Ca4HoCu2ClO8 [Pc], Br dopant on an O site by ML-r2SCAN with HSE06 band edges (remark: further charges may be stable; 4f levels left out) -> (+1/0) thermodynamic transition level above the valence band edge 1.4 eV
Sc2Te2Se [P3112], Se antisite on the Sc site by ML-DD-RSH-CAM (remark: further charges may be stable) -> (+1/0) thermodynamic transition level above the valence band edge 0.1 eV
MgTa2Ir3Sb3 [Cc], Cr dopant on a Sb site by ML-r2SCAN with HSE06 band edges (remark: further charges may be stable) -> (+1/0) thermodynamic transition level above the valence band edge 0.2 eV
yttrium sulfofluoride [P4/nmm], Ba dopant on a F site by ML-r2SCAN with HSE06 band edges (remark: further charges may be stable) -> (+1/0) thermodynamic transition level above the valence band edge 1.9 eV
CdIr2Se4 [C2/m], Se antisite on the Cd site by ML-r2SCAN with HSE06 band edges (remark: further charges may be stable) -> (+1/0) thermodynamic transition level above the valence band edge 0.2 eV
La2Li2O2TeSe [P4mm], F dopant on an O site by ML-HSE06 hybrid DFT (remark: further charges may be stable) -> (+1/0) thermodynamic transition level above the valence band edge 2.9 eV
BaCaP4H4O14 [Cc], missing Ca atom by ML-r2SCAN with HSE06 band edges (remark: further charges may be stable) -> (+1/0) thermodynamic transition level above the valence band edge 1.1 eV
Sr2ZnO3 [C2/c], missing O atom by ML-DD-RSH-CAM (remark: further charges may be stable) -> (+1/0) thermodynamic transition level above the valence band edge 3.6 eV
Cs3Ge8Bi [Imm2], Ge antisite on the Cs site by ML-DD-RSH-CAM (remark: further charges may be stable) -> (+1/0) thermodynamic transition level above the valence band edge 0.9 eV
SrCaPb2O6 [C2/m], missing O atom by ML-r2SCAN with HSE06 band edges (remark: further charges may be stable) -> (+1/0) thermodynamic transition level above the valence band edge 2.0 eV
Sr2GeO4 [P21/c], F on O's site by ML-r2SCAN with HSE06 band edges (remark: further charges may be stable) -> (+1/0) thermodynamic transition level above the valence band edge 4.0 eV
clinopyroxene CaMgGe2O6, Ca antisite on the Mg site by ML-r2SCAN with HSE06 band edges (remark: further charges may be stable) -> (+1/0) thermodynamic transition level above the valence band edge 0.9 eV
PmAlO3 [P63/mmc], Al antisite on the O site by ML-HSE06 hybrid DFT (remark: further charges may be stable; 4f levels left out) -> (+1/0) thermodynamic transition level above the valence band edge 3.9 eV
SbO(AsO4) [Pnma], O self-interstitial by ML-r2SCAN with HSE06 band edges (remark: further charges may be stable) -> (+1/0) thermodynamic transition level above the valence band edge 1.8 eV
AgBaAs [P-6m2], Ge dopant on an As site by ML-HSE06 hybrid DFT (remark: further charges may be stable) -> (+1/0) thermodynamic transition level above the valence band edge 0.0 eV
Dy3O3N [R-3m], O self-interstitial by ML-HSE06 hybrid DFT (remark: further charges may be stable; 4f levels left out) -> (+1/0) thermodynamic transition level above the valence band edge 0.4 eV
SrMg5Zn4O10 [P-1], O self-interstitial by ML-DD-RSH-CAM (remark: further charges may be stable) -> (+1/0) thermodynamic transition level above the valence band edge 1.5 eV
SrGdSi4N7 [P63mc], O on N's site by ML-HSE06 hybrid DFT (remark: further charges may be stable) -> (+1/0) thermodynamic transition level above the valence band edge 4.0 eV
KTmO2 [R-3m], N dopant on an O site by ML-r2SCAN with HSE06 band edges (remark: further charges may be stable; 4f levels left out) -> (+1/0) thermodynamic transition level above the valence band edge 1.4 eV
aluminium antimonide [P63mc], Si dopant on an Al site by ML-r2SCAN+rVV10 with HSE06 band edges (remark: further charges may be stable) -> (+1/0) thermodynamic transition level above the valence band edge 1.3 eV
Li7Cd7SiP7Se2S28 [I-4], Sm on Cd's site by ML-HSE06 hybrid DFT (remark: further charges may be stable; 4f levels left out) -> (+1/0) thermodynamic transition level above the valence band edge 2.4 eV
SrGe2P2 [P42mc], O on P's site by ML-HSE06 hybrid DFT (remark: further charges may be stable) -> (+1/0) thermodynamic transition level above the valence band edge 0.8 eV
La3AlTe6 [Cmc21], interstitial La by ML-HSE06 hybrid DFT (remark: further charges may be stable) -> (+1/0) thermodynamic transition level above the valence band edge 1.7 eV
olivine-type Mg2SiSe4, Si antisite on the Mg site by ML-r2SCAN with HSE06 band edges (remark: further charges may be stable) -> (+1/0) thermodynamic transition level above the valence band edge 1.3 eV
Ag2CdSnSeS3 [Cm], As on S's site by ML-HSE06 hybrid DFT (remark: further charges may be stable) -> (+1/0) thermodynamic transition level above the valence band edge 0.1 eV
GaAlO3 [C2/m], Si dopant on a Ga site by ML-DD-RSH-CAM (remark: further charges may be stable) -> (+1/0) thermodynamic transition level above the valence band edge 6.7 eV
hafnium oxysulfide [P213], P dopant on a S site by ML-r2SCAN with HSE06 band edges (remark: further charges may be stable) -> (+1/0) thermodynamic transition level above the valence band edge 1.3 eV
Li4SbNb3O12 [R3], missing O atom by ML-r2SCAN with HSE06 band edges (remark: further charges may be stable) -> (+1/0) thermodynamic transition level above the valence band edge 3.8 eV
BaNd2Cr2O7 [I4/mmm], interstitial Li by ML-r2SCAN with HSE06 band edges (remark: further charges may be stable; 4f levels left out) -> (+1/0) thermodynamic transition level above the valence band edge 3.6 eV
calcium titanium trioxide [C2/c], O self-interstitial by ML-DD-RSH-CAM (remark: further charges may be stable) -> (+1/0) thermodynamic transition level above the valence band edge 2.2 eV
Ta2WMo2O14 [P-1], Ca dopant on a W site by ML-r2SCAN with HSE06 band edges (remark: further charges may be stable) -> (+1/0) thermodynamic transition level above the valence band edge 1.3 eV
Bi(BF4)3 [P63/m], Te dopant on a Bi site by ML-r2SCAN with HSE06 band edges (remark: further charges may be stable) -> (+1/0) thermodynamic transition level above the valence band edge 4.2 eV